Output of a DFT surrogate (not calculations):

Formula & Symmetry & Functional & Remark & Result \\
\hline
non-crystalline ZnO-Y$_2$O$_3$-SiO$_2$-TiO$_2$ (26.6 mol% SiO$_2$, 16.2 mol% TiO$_2$ and 15.6 mol% Y$_2$O$_3$, balance ZnO) & - & ML-r²SCAN & a learned potential made the glass & ε$_s$ 14.0 \\
Pd3Cu3Ga2 & P-4m2 & ML-GGA-PBEsol & - & shear modulus μ 50 GPa \\